# Approximate values from a learned model for known or invented materials (not calculations)

* hexagonal Ti4SnPSb2 (P-6m2): ML-r2SCAN compression modulus 106 GPa
* BaBVO5 (P3121): ML-r2SCAN (remark: without LO-TO splitting) maximum zone-center phonon frequency (no LO-TO splitting) 1124 cm⁻¹
* (100) tetragonal BeInBS4 surface (I-4), from the bulk band edges: ML-HSE06 ionization energy 7.34 eV
* monoclinic Al2S3 (Cc), S_Al, in the growth regime where the defect forms most readily: ML-r²SCAN with HSE06 band edges (remark: further charges may be stable) formation energy for EF in the middle of the band gap 1.21 eV
* monoclinic Cs4Rb2Mg6Se9 (C2/m): ML-r²SCAN+rVV10 ΔHf -1.50 eV/atom
* amorphous In67Sn22Si11 oxide: ML-r²SCAN+rVV10 (remark: a learned potential made the glass) ρ 6.36 g cm⁻³
* triclinic Ba3InB15PdO28 (P-1): ML-r2SCAN modulus of rigidity 25.8 GPa
* film of Ta0.8Sc0.2O2.3 on 1L MoS2: ML-r²SCAN with hybrid band edges (remark: a learned potential made the glass; this method failed a lab check) conduction-edge offset (barrier for electrons) 1.36 eV
* Ru(11-20)–1L SnS interface: ML-r²SCAN+rVV10 unrelaxed work of separation W_sep 4.32 J/m²
* triclinic Rb14ScAg3F20 (P-1): ML-r2SCAN modulus of rigidity 10.9 GPa
* orthorhombic Ag2Pd5Sb (Pbam): ML-r2SCAN modulus of rigidity 39.0 GPa
* orthorhombic MgGeO3 (Cmcm), Li_Mg: ML-DD-RSH-CAM (remark: further charges may be stable) acceptor level (0/-1) above Ev 2.04 eV